Machine-learning estimates, not calculations

Task: estimate the ML-hybrid DFT (HSE06) result for Cd on Si's site next to interstitial Fe in diamond cubic Si in Fd-3m.
Answer: binding energy (positive if they attract) (between neutral defects) 1.43 eV

Q: What does ML-estimated hybrid DFT (HSE06) give for the Mg_Hf–Be_Hf center in zircon-type hafnium silicate?
A: The binding energy (positive if they attract) (Be_Hf(0) + Mg_Hf(-1) → Be_Hf–Mg_Hf(-1)) is 1.25 eV.

Q: What does ML-predicted hybrid DFT (HSE06) give for the Naᵢ–Nᵢ center in wurtzite aluminum nitride?
A: The binding energy (positive if they attract) (N_i(-1) + Na_i(+1) → N_i–Na_i(0)) is 1.24 eV.

Q: What does ML-hybrid DFT (HSE06) give for Hf on Al's site next to Sb on Al's site in θ-Al2O3 in C2/m?
A: The binding energy (positive if they attract) (Hf_Al(-1) + Sb_Al(0) → Hf_Al–Sb_Al(-1)) is 1.25 eV.

Q: What does ML-predicted hybrid DFT (HSE06) give for the W_Ga–Cd_Ga center in α-gallium nitride?
A: The binding energy (positive if they attract) (Cd_Ga(-1) + W_Ga(+3) → Cd_Ga–W_Ga(+2)) is 1.47 eV.

Q: What does ML-predicted hybrid DFT (HSE06) give for the P_N–O_N center in beta-silicon nitride in P6₃/m?
A: The binding energy (positive if they attract) (between neutral defects) is 0.45 eV.

Q: What does ML-hybrid DFT (HSE06) give for the Se_C–Se_C center in 4H-silicon carbide?
A: The binding energy (positive if they attract) (between neutral defects) is 0.24 eV.

Task: estimate the ML-hybrid DFT (HSE06) result for Ta on Zr's site next to interstitial vanadium (V, which isn't a vacancy) in monoclinic ZrO2 in P21/c.
Answer: binding energy (positive if they attract) (Ta_Zr(+1) + vanadium_i(+2) → Ta_Zr–vanadium_i(+3)) -0.29 eV